monoclinic O12Sb2ScTi2Y [P21/c, monoclinic]; ML-DFT (PBEsol) (remark: without LO-TO splitting); top optical phonon 776 cm-1
orthorhombic Ge9K3P2 [Pbcn, orthorhombic]; ML-r²SCAN+rVV10 (remark: without LO-TO splitting); top optical phonon 356 cm-1
orthorhombic B3BaH18KRa3 [Pmmm, orthorhombic]; ML-r2SCAN meta-GGA (remark: without LO-TO splitting); top optical phonon 2203 cm-1
tetragonal GeO4Zn2 [I41/amd, tetragonal]; ML-PBEsol+U (remark: without LO-TO splitting); top optical phonon 764 cm-1
tetragonal sodium indium molybdenum oxide Na4In3MoO4 [P4/mmm, tetragonal]; ML-r2SCAN meta-GGA (remark: without LO-TO splitting); top optical phonon 568 cm-1
K2Pb2Ti2O7 [P-3]; ML-r2SCAN meta-GGA (remark: without LO-TO splitting); top optical phonon 882 cm-1
cubic La-Co-In compound LaCo2In [Fm-3m, cubic]; ML-r2SCAN meta-GGA (remark: without LO-TO splitting); top optical phonon 188 cm-1
orthorhombic Mo4Ru2Si3 [Cmce, orthorhombic]; ML-r2SCAN meta-GGA (remark: without LO-TO splitting); top optical phonon 413 cm-1
hexagonal tantalum molybdenum rhenium sulfide TaMo4ReS12 [P-6, hexagonal]; ML-r²SCAN+rVV10 (remark: without LO-TO splitting); top optical phonon 469 cm-1
Na3TiF6 [P21/c]; ML-PBEsol+U (remark: without LO-TO splitting); top optical phonon 527 cm-1
monoclinic PbSe8Si2Y2 [Cc, monoclinic]; ML-r²SCAN+rVV10 (remark: without LO-TO splitting); top optical phonon 454 cm-1
tetragonal sodium gold aluminum arsenide NaAuAlAs2 [P-4m2, tetragonal]; ML-HSEsol (remark: without LO-TO splitting); top optical phonon 336 cm-1
cubic strontium lead selenide Sr3PbSe4 [Pm-3m, cubic]; ML-r²SCAN+U+rVV10 (remark: without LO-TO splitting); top optical phonon 146 cm-1
tetragonal BiFMgO2 [P4mm, tetragonal]; ML-r2SCAN meta-GGA (remark: without LO-TO splitting); top optical phonon 588 cm-1
Ca2LaTaN4 [P-1]; ML-r2SCAN meta-GGA (remark: without LO-TO splitting); top optical phonon 813 cm-1
Na2CdTiO4 [I-4]; ML-r2SCAN meta-GGA (remark: without LO-TO splitting); top optical phonon 744 cm-1
monoclinic indium aluminum arsenide InAl2As3 [Cc, monoclinic]; ML-r2SCAN meta-GGA (remark: without LO-TO splitting); top optical phonon 366 cm-1
monoclinic barium cobalt nickel fluoride Ba8CoNi7F40 [P2/m, monoclinic]; ML-r²SCAN+U (remark: without LO-TO splitting); top optical phonon 641 cm-1
cubic potassium zirconium fluoride K2ZrF6 [Fm-3m, cubic]; ML-r²SCAN+rVV10 (remark: without LO-TO splitting); top optical phonon 588 cm-1
triclinic actinium aluminum zinc phosphide AcAl2Zn4P11 [P1, triclinic]; ML-r²SCAN+rVV10 (remark: without LO-TO splitting); top optical phonon 490 cm-1
U3F12·H2O [Cm]; ML-r²SCAN+U (remark: without LO-TO splitting); top optical phonon 2865 cm-1
rhombohedral AsSe2TeY [R3m, rhombohedral]; ML-r²SCAN+rVV10 (remark: without LO-TO splitting); top optical phonon 218 cm-1
orthorhombic strontium indium oxide Sr2In2O5 [Pbcm, orthorhombic]; ML-r²SCAN0 (remark: without LO-TO splitting); top optical phonon 674 cm-1
rhombohedral hafnium tin tungsten oxide Hf3Sn2W3O18 [R-3m, rhombohedral]; ML-r2SCAN meta-GGA (remark: without LO-TO splitting); top optical phonon 1019 cm-1
monoclinic Ag2Ca4SSe7Y2 [P2/m, monoclinic]; ML-r²SCAN+rVV10 (remark: without LO-TO splitting); top optical phonon 267 cm-1
tetragonal bismuth manganese platinum oxide BiMnPtO6 [P42nm, tetragonal]; ML-r²SCAN+U (remark: without LO-TO splitting); top optical phonon 676 cm-1
orthorhombic cadmium vanadium telluride CdVTe3 [Pnma, orthorhombic]; ML-r²SCAN+U (remark: without LO-TO splitting); top optical phonon 232 cm-1
rhombohedral neodymium scandium hafnium oxide NdSc3Hf4O14 [R-3m, rhombohedral]; ML-r2SCAN meta-GGA (remark: without LO-TO splitting); top optical phonon 781 cm-1
Na2MnSnSe4 [P21/c]; ML-r2SCAN meta-GGA (remark: without LO-TO splitting); top optical phonon 264 cm-1
monoclinic Cs3F14GaInRb3 [P21, monoclinic]; ML-r²SCAN+U (remark: without LO-TO splitting); top optical phonon 574 cm-1
Zn3BeS4 [I-42m]; ML-r2SCAN meta-GGA (remark: without LO-TO splitting); top optical phonon 517 cm-1
Fe5SbPPd5 [Immm]; ML-r2SCAN meta-GGA (remark: without LO-TO splitting); top optical phonon 343 cm-1